Estimates for ideal, clean interfaces

With ML-r2SCAN+rVV10, we obtain for β-W (110) on top of hexagonal Zr5Ge3 (10-10) a work of separation per unit area of 4.24 J m-2.
With ML-r2SCAN+rVV10, we obtain for P4/mmm NbRu(110) on Fddd TiGe2(001) a work of separation per unit area of 3.93 J m-2.
Calculations on cubic TmAu (111) on top of CsCl-type TbZn (110) with ML-r2SCAN+rVV10 yield a work of separation per unit area of 2.16 J m-2.
With ML-r2SCAN+rVV10, we obtain for rhombohedral MoB2 (10-11) on top of orthorhombic PdGe (011) a work of separation per unit area of 2.84 J m-2.
Calculations on orthorhombic Ru5Si3 (100) on top of hexagonal Hf (10-10) with ML-r2SCAN+rVV10 yield a work of separation per unit area of 5.26 J m-2.
With ML-r2SCAN+rVV10, we obtain for Pmmn Cu3Al(021) on P63mc CuI(10-10) (remark: this method failed a lab check: work of separation) a work of separation per unit area of 1.07 J m-2.
Calculations on Fm-3m LaSb(100) on R3m RbIO3(11-20) with ML-r2SCAN+rVV10 (remark: this method failed a lab check: work of separation) yield a work of separation per unit area of 0.81 J m-2.
Calculations on cubic Ir (111) on top of tetragonal Ni2B (101) with ML-r2SCAN+rVV10 yield a work of separation per unit area of 4.94 J m-2.
With ML-r2SCAN+rVV10, we obtain for cubic NiAl (111) on top of fcc Cu (100) a work of separation per unit area of 3.33 J m-2.
Calculations on cubic CoAl (100) on top of tetragonal HgCdTe2 (001) [zincblende (100)] with ML-r2SCAN+rVV10 (remark: this method failed a lab check: work of separation) yield a work of separation per unit area of 2.81 J m-2.
With ML-r2SCAN+rVV10, we obtain for hexagonal MoSe2 (0001) on top of marcasite-type OsSb2 (110) a work of separation per unit area of 0.33 J m-2.
With ML-r2SCAN+rVV10, we obtain for Fm-3m Pb(111) on R-3m MoB2(10-14) a work of separation per unit area of 1.85 J m-2.